Properties predicted by machine learning for real and hypothetical materials (not calculations).

ML-r²SCAN+rVV10 run on HfVS6 in Pm finished: K/μ = 1.60
ML-r²SCAN+U shifted to the HSE06 gap run on K2VF5 in C2/c, No. 15 finished: real refractive index (589 nm) = 1.44
ML-r²SCAN+rVV10 shifted to the HSE06 gap run on K6AuH3F2 in C2/m, No. 12 finished: ν_d = 10.0
ML-r²SCAN shifted to the HSE06 gap run on CaV(PO4)2 in C2/m, No. 12 finished: estimated energy difference ΔE (absorption onset minus band gap) = 0.154 eV